{"formula": "cubic GaMn2V", "sg": "Fm-3m, No. 225", "xc": "ML-r2SCAN", "elastic constant (C44) [GPa]": 109.8}
{"formula": "hexagonal Pt3Si2Sr", "sg": "P6/mmm, No. 191", "xc": "ML-r2SCAN", "elastic constant (C44) [GPa]": 60.8}
{"formula": "tetragonal C2MgTi2", "sg": "I4/mmm, No. 139", "xc": "ML-r2SCAN", "elastic constant (C44) [GPa]": 62.4}
{"formula": "orthorhombic YZn", "sg": "Cmcm, No. 63", "xc": "ML-r2SCAN", "elastic constant (C44) [GPa]": 34.0}
{"formula": "Y4ZrAl6Co3B8", "sg": "P-3m1", "xc": "ML-r2SCAN", "elastic constant (C44) [GPa]": 91.6}
{"formula": "orthorhombic CoSi3Tm", "sg": "Cmmm, No. 65", "xc": "ML-r2SCAN", "elastic constant (C44) [GPa]": 82.2}
{"formula": "orthorhombic Ir4Si5", "sg": "Cmcm, No. 63", "xc": "ML-r2SCAN", "elastic constant (C44) [GPa]": 105.1}
{"formula": "Fe4KSb12 skutterudite", "xc": "ML-r2SCAN", "elastic constant (C44) [GPa]": 41.3}
{"formula": "monoclinic C4H8BF4AgO", "sg": "P21/c, No. 14", "xc": "ML-r2SCAN+rVV10", "elastic constant (C44) [GPa]": 5.4}
{"formula": "monoclinic Cr5Fe4K2Mo3Ni6O30", "sg": "C2, No. 5", "xc": "ML-r2SCAN+U and HSE06", "elastic constant (C44) [GPa]": 47.9}
{"formula": "Y2In2CuAg2Au", "sg": "P1", "xc": "ML-r2SCAN", "elastic constant (C44) [GPa]": 42.8}
{"formula": "tetragonal CoNb2", "sg": "I4/mmm, No. 139", "xc": "ML-r2SCAN", "elastic constant (C44) [GPa]": 64.7}
{"formula": "tetragonal IrRuZn4", "sg": "P4/mmm, No. 123", "xc": "ML-r2SCAN", "elastic constant (C44) [GPa]": 103.1}
{"formula": "tetragonal NaMg2Al4(CO3)4(OH)8Cl", "sg": "P4/nmm, No. 129", "xc": "ML-r2SCAN+rVV10", "elastic constant (C44) [GPa]": 26.6}
{"formula": "cubic HgPd", "sg": "Pm-3m, No. 221", "xc": "ML-r2SCAN", "elastic constant (C44) [GPa]": 48.3}
{"formula": "tetragonal Ir2NiTi", "sg": "P4/mmm, No. 123", "xc": "ML-r2SCAN", "elastic constant (C44) [GPa]": 201.4}
{"formula": "orthorhombic Bi5La2Rh3", "sg": "Cmc21, No. 36", "xc": "ML-r2SCAN", "elastic constant (C44) [GPa]": 27.5}
{"formula": "Mg2Zr4Co3Ru3", "sg": "Amm2", "xc": "ML-r2SCAN", "elastic constant (C44) [GPa]": 58.6}
{"formula": "rhombohedral La8O12S8Se7Te", "sg": "R3m, No. 160", "xc": "ML-r2SCAN", "elastic constant (C44) [GPa]": 26.7}
{"formula": "orthorhombic BaKO9P3", "sg": "Cmce, No. 64", "xc": "ML-r2SCAN", "elastic constant (C44) [GPa]": 16.4}
{"formula": "rhombohedral In2IrLa", "sg": "R-3m, No. 166", "xc": "ML-r2SCAN", "elastic constant (C44) [GPa]": 32.9}
{"formula": "Sr6Nb2O11", "sg": "P1", "xc": "ML-r2SCAN", "elastic constant (C44) [GPa]": 49.9}
{"formula": "cubic H6IrLi3", "sg": "Im-3m, No. 229", "xc": "ML-r2SCAN", "elastic constant (C44) [GPa]": 29.5}
{"formula": "rhombohedral AsO3Tl3", "sg": "R3m, No. 160", "xc": "ML-r2SCAN+rVV10 and r2SCAN", "elastic constant (C44) [GPa]": 9.8}
{"formula": "tetragonal Al2NbV", "sg": "P4/mmm, No. 123", "xc": "ML-r2SCAN", "elastic constant (C44) [GPa]": 122.5}
{"formula": "tetragonal LaNOSr", "sg": "P-4m2, No. 115", "xc": "ML-r2SCAN", "elastic constant (C44) [GPa]": 36.6}
{"formula": "SrYZnMg", "sg": "F-43m", "xc": "ML-r2SCAN", "elastic constant (C44) [GPa]": 34.1}
{"formula": "orthorhombic BCe2Cl14Pa4", "sg": "Cmce, No. 64", "xc": "ML-r2SCAN", "elastic constant (C44) [GPa]": 10.2}
{"formula": "KSr2AtO6", "sg": "R-3", "xc": "ML-r2SCAN", "elastic constant (C44) [GPa]": 25.4}
{"formula": "orthorhombic Hf2Sm3Zr3", "sg": "Immm, No. 71", "xc": "ML-r2SCAN", "elastic constant (C44) [GPa]": 35.7}
{"formula": "rhombohedral B9Hf8MoNiPt7", "sg": "R-3m, No. 166", "xc": "ML-r2SCAN", "elastic constant (C44) [GPa]": 122.9}
{"formula": "hexagonal BrMo2TeY", "sg": "P63/mmc, No. 194", "xc": "ML-r2SCAN+rVV10", "elastic constant (C44) [GPa]": 18.8}